A fitted model's guesses for possibly hypothetical materials (not first-principles results)

crystal; symmetry; system; functional; remark; result
monoclinic lanthanum zinc titanate; P2₁/c, No. 14; -; ML-r²SCAN+rVV10; -; electron effective mass m* 3 m₀
cubic Y₂₇PN₂₆; Fm-3m, No. 225; -; ML-HSE; -; electronic contribution to the dielectric constant 8
Nb₁₈Ga₁₁.₈La₃O₆₇.₂ glass; -; -; ML-r²SCAN+rVV10; a learned potential made the glass; Young's modulus E 76 GPa
orthorhombic Sr₃Mg₄Sn₄; Immm, No. 71; neutral vacant Sn site (Va_Sn), Sn-rich; ML-r²SCAN; -; energy of formation 2.1 eV
tetragonal PbW₂O₆ (111); P4₂/mnm, No. 136; -; ML-r²SCAN; -; surface energy per unit area 0.6 J m⁻²
tetragonal F₂AgAl (111); P4/mmm, No. 123; -; ML-r²SCAN; -; surface energy per unit area 0.5 J m⁻²
Te in Mo at 600 K; -; -; ML-r²SCAN; -; grain boundary segregation free energy -1.4 eV
rhombohedral CaCd₇Te₁₆; R-3, No. 148; -; ML-r²SCAN; -; electronic dielectric permittivity εel (r2SCAN meta-GGA) 12
monoclinic Y₄N₂Se₂S (20-1); C2/m, No. 12; from the bulk band edges; ML-HSE; -; ionization potential (IP) 5.5 eV
Sb (01-12)/PtS₂ monolayer junction; -; -; ML-r²SCAN+rVV10 with HSE06 band edges; this method failed a lab check; n-type barrier height 0.6 eV
rhombohedral Ca₃Pd₇Zn₂; R-3m, No. 166; -; ML-r²SCAN; -; E_form -0.7 eV/atom
orthorhombic NaLiLa₄Y₄Pt₄ (101); Pnma, No. 62; -; ML-RPBE; -; energy of hydrogen adsorption with the revised Perdew–Burke–Ernzerhof (RPBE) functional -0.7 eV
V2In2TeO10; Cmcm; -; ML-r²SCAN+rVV10; -; shear modulus μ 40 GPa
monoclinic CaY₂Sn₃HN₇; P2/m, No. 10; -; ML-r²SCAN; -; ε(0) 22
Sr2Mg12Sb3As4P3; P21/c; -; ML-r²SCAN+rVV10; -; B0 51 GPa
Hf2BeGeTe; P-6m2; -; ML-r²SCAN+rVV10; -; shear modulus μ 88 GPa
monoclinic ZnAgAsS₃; P2₁/m, No. 11; -; ML-r²SCAN; -; predicted band gap 1.4 eV
a-SiO₂/(Ba,Ac)Ox/a-HfO₂ (Ba:Ac = 75:25 in the interlayer); -; -; ML-r²SCAN; "a learned potential made the glass; this method failed a lab check; the HfO2 is largely crystalline"; threshold-voltage change (ΔVTH) -1.19 V
tetragonal Ba₈Sb; I4/mmm, No. 139; -; ML-r²SCAN; -; Drude plasma frequency 1.4 eV
tetragonal Si₂Bi₄Te₉ (001); I4, No. 79; -; ML-r²SCAN+rVV10; -; ionization potential (IP) 5.0 eV
HfSiO₄–crystalline Ta₃Mo interface; -; -; ML-r²SCAN; a learned potential made the glass; unrelaxed W_sep 2.3 J m⁻²
ZrSe3; P21/m; P on Se's site; ML-HSE; further charges may be stable; transition level ε(0/−) measured from the VBM 0.5 eV
HfZnO₃ on top of WSe₂ monolayer; -; -; ML-r²SCAN with hybrid band edges; "a learned potential made the glass; this method failed a lab check"; conduction band offset (barrier for electrons) 1.1 eV
Li4MoFe8; I4/m; -; ML-r²SCAN; -; predicted band gap 0.0 eV
monoclinic BaSrGa₂Se₅; C2/c, No. 15; -; ML-r²SCAN; -; predicted band gap 2.1 eV
MgCrO4; Cmcm; (111) surface; ML-r²SCAN; -; surface energy per unit area 0.6 J m⁻²
trigonal Na₂InGaO₄; P-3m1, No. 164; -; ML-r²SCANh; without LO-TO splitting; maximum zone-center phonon frequency (no LO-TO splitting) 606 1/cm
Ti₂₆.₂₆Ta₅.₅₁Si₀.₆₅O₆₇.₅₉ glass; -; -; ML-r²SCAN with HSE06's shift; "a learned potential made the glass; this method failed a lab check"; predicted Tauc-plot optical bandgap 4.1 eV
YMg3Cu3Te3S3; Pnnm; -; ML-r²SCAN; -; E_form -1.0 eV/atom
spinel magnesium thioaluminate (110); -; -; ML-r²SCAN; -; ionization potential (IP) 6.2 eV
triclinic C₅H₁₃KN₂O₉P₂; P-1, No. 2; -; ML-r²SCAN+rVV10; -; hole eff. mass 19 m₀
La₃In/β-Ga₂O₃ (100) metal-semiconductor junction; -; -; ML-r²SCAN; -; γ_int -5.2 J m⁻²